{"formula": "Pd₈Cu₂S (130) surface", "sg": "Immm", "xc": "ML-r2SCAN", "workfunction [eV]": 4.98}
{"formula": "SrLu₃GaSiO₉", "sg": "P2₁/c", "xc": "ML-HSE06", "estimated electronic band gap [eV]": 5.55}